Estimates, from a fitted model

compound | ML-estimated thermal conductivity [W m⁻¹ K⁻¹]
Ca2.88Mn0.03Al1.85Fe0.09Ge3Bi0.15O12: 4.3
Be1 Hg1 O2 (#122): 5.3
B4 Li3 Na1 O8: 2.5
In2 Pd3 S2: 11
Lu2 Ru1: 32
Ba0.2Sr0.8SnO3: 3.2
P4 Pt1 Sn3: 5.2
palladium monochloride: 5.7
As5 Nb1 Zr10: 4.7
CuCo1.6Sn0.4S4: 3.1
Ba0.91Sr0.09SnO3: 6.4
O7 S2 W1: 3.1
Au1 Mo1 Ni1: 26
F1 Ni1 P1 Sr1: 6.9
I2 O11 Sm4 Tm2 W1: 1.6
Ge2 La2 O11 Ti2: 2.4
F4 Fe1 N1 O2: 1.8
Ba3 Be2 H10: 3.7
I-42d LiTaN2: 8
O2 Pb1 Sn1: 3.0
I1 O1 Sm1: 2.8
Ca0.73Cu0.27O: 5.6
H1 Mn1 O5 P1 Zn1: 1.9
Ca1 Ga4 O8 Zn1: 4.5